Surrogate-model predictions for possibly hypothetical materials:

Q: What does ML-r2SCAN+rVV10 give for CsTlSiS3 (space group C2/m)?
A: The hole effective mass is 1.57 m_0.